Learned estimates of DFT results for possibly hypothetical materials.

When non-crystalline gallium-selenium-sulfur (9 at.% Ga, 72 at.% Se and 19 at.% S) is calculated with ML-r2SCAN+rVV10 (remark: a learned potential made the glass), the density is 3.9 g/cc.

When C$_{14}$H$_{13}$BClF$_{2}$N$_{3}$O [P-1] is calculated with ML-r2SCAN+rVV10, the m$_{e}$* is 6 m_e.

When the (010) surface of Ca3B6O11F2 [P21] (from the bulk band edges) is calculated with ML-r2SCAN, the ionization energy is 7.1 eV.

When PbPd on top of HfSiO$_{4}$, with 2 interfacial O atoms per nm² is calculated with ML-r2SCAN (remark: a learned potential made the glass), the unrelaxed W$_{sep}$ is 1.0 J/m^2.

We ran ML-r2SCAN+U on a (001) slab of Pb$_{2}$Te$_{3}$O$_{8}$ [C2/c] and found that its surface energy per unit area is 0.3 J/m^2.

We ran ML-r2SCAN+rVV10 on Sr3Ni2Nd4 [C2/m] and found that its free-carrier plasma frequency is 1.8 eV.

We ran ML-r2SCAN, quasi-harmonic to first order on UTcC2 [Pnma] and found that its average linear CTE at 300 K (r2SCAN) is 6 ×10⁻⁶ K⁻¹.

We ran ML-r2SCAN on amorphous molybdenum-copper-zirconium (67 at.% Mo, 17 at.% Cu and 16 at.% Zr) (remark: a learned potential made the glass; the modulus is about 15% above a fully relaxed glass's) and found that its Young's modulus E is 128 GPa.

We ran ML-r2SCAN+rVV10 on C16H13ClO3 [P-1] and found that its m$_{e}$* is 8 m_e.

We ran ML-r2SCAN on the V$_{\mathrm{Sn}}^{0}$ defect in Nb$_{2}$Zn$_{4}$GeSn$_{3}$ [I2$_{1}$3] (at the Sn-rich extreme) and found that its E$_{form}$ is 1.4 eV.

We ran ML-r2SCAN on Tb2AuGa8 [P4/mmm] and found that its K$_{0}$ is 78 GPa.

We ran ML-r2SCAN+rVV10 on a neutral Sb vacancy in RbSbSe2 [P-1] (Sb-rich) and found that its E$_{form}$ is 2.1 eV.

When Li$_{3}$As$_{2}$PAu$_{3}$ [P6$_{3}$/mmc] is calculated with ML-r2SCAN, the formation energy from the elements is -0.4 eV per atom.

We ran ML-r2SCAN on Rb5RuO4 [P4/nmm] and found that its K$_{0}$ is 28 GPa.

We ran ML-r2SCAN with HSE06 band edges on TaS$_{2}$ on an AlGaN$_{2}$(000-1) substrate (remark: this method failed a lab check) and found that its Schottky barrier height for electrons is 2.2 eV.

We ran ML-HSE06+SOC on the Ga$_{0.125}$In$_{0.875}$P/InP$_{0.625}$As$_{0.375}$ heterojunction grown on InP(001) (remark: this method failed a lab check) and found that its valence band offset ΔE$_{v}$ (positive if lower in the second layer) is -0.2 eV.

We ran an ML model of a learned potential on non-crystalline Si$_{25.8}$La$_{5.6}$Sc$_{3.5}$O$_{65.2}$ and found that its density is 3.0 g/cc.

We ran ML-r2SCAN+rVV10 on a (21-30) slab of BiBaCs [P-62m] and found that its ionization energy is 2.2 eV.

We ran ML-r2SCAN+D3 on non-crystalline germanium-silicon-sulfur (18 at.% Ge, 20 at.% Si and 62 at.% S) (remark: a learned potential made the glass) and found that its formation energy per atom is -0.5 eV per atom.

We ran ML-HSE06 on a (0001) slab of FeLuO$_{3}$ [R3c] (from the bulk band edges) and found that its ionization energy is 6.2 eV.

We ran ML-r2SCAN with HSE06 band edges on the Sc$_{\mathrm{Ba}}$ defect in barium pentatitanate (BaTi$_{5}$O$_{11}$) [P2$_{1}$/c] (in the growth limit that most favours this defect) (remark: further charges may be stable) and found that its formation energy (E$_{F}$ = E$_{g}$/2) is 0.1 eV.

When Se$_{15}$H$_{13}$BrN$_{2}$OS [P-1] is calculated with ML-r2SCAN+rVV10, the m$_{e}$* is 1.8 m_e.

We ran ML-r2SCAN on a neutral N vacancy in La3GaN [C2/m] (N-rich) and found that its E$_{form}$ is 3.6 eV.

We ran ML-r2SCAN, quasi-harmonic to first order on Zn$_{3}$CuMg$_{2}$ [P4$_{3}$32] and found that its average linear CTE at 300 K (r2SCAN) is 18 ×10⁻⁶ K⁻¹.